# Output of a DFT surrogate for possibly hypothetical materials (not calculations)

[ML-r2SCAN+rVV10 with HSE06 band edges] P6/mmm VB2(10-11)/I-4 ZnIn2Te4(001) Schottky contact, coincidence cell 2 (remark: this method failed a lab check): n-type Schottky barrier = 0.61 eV
[ML-r2SCAN+rVV10 with HSE06 band edges] P-3m1 Sb2Te(0001)/F-43m TiPtGe(100) Schottky contact (remark: this method failed a lab check): n-type Schottky barrier = 0.90 eV
[ML-r2SCAN+rVV10 with HSE06 band edges] I4/mcm Mo5Ge3(110)/P3_121 Se(10-10) Schottky contact (remark: this method failed a lab check): n-type Schottky barrier = 1.10 eV
[ML-r2SCAN+rVV10 with HSE06 band edges] Fm-3m Ag(111)/Pna2_1 ZnSiN2(010) Schottky contact (remark: this method failed a lab check): n-type Schottky barrier = 2.42 eV